{"formula": "CaLa2Mg3Zn2NiAg3", "sg": "Cmmm", "xc": "ML-r²SCAN", "plasma energy ħω_p [eV]": 3.74}
{"formula": "Au5 Fe1 Rh2 Zr10", "sg": "No. 148", "xc": "ML-r²SCAN", "plasma energy ħω_p [eV]": 2.12}